Surrogate-model predictions for real and hypothetical materials (not simulated directly)

Compound & Symmetry & Case & Functional & Remark & Result \\
\hline
CaLaCuSe$_2$Te(0 0 1) & No. 63 & from the bulk band edges & ML-HSE & - & ionization potential 5.48 eV \\
Ag2CdSiTe4 & I-42m & In on Si's site & ML-HSE & further charges may be stable & transition level above valence band (0/-1) 0.06 eV \\